Surrogate-model predictions

compound; symmetry; system; theory; remark; result
monoclinic ZrO2; P21/c; Ti on Zr's site next to interstitial Na; ML-HSE; shallow levels aren't counted; transition level above valence band (+1/0) 3.39 eV
m-hafnium(IV) oxide; -; Ni_{i}-Ti_{Hf} associate; ML-predicted HSE; shallow levels aren't counted; transition level above valence band (-1/-2) 5.18 eV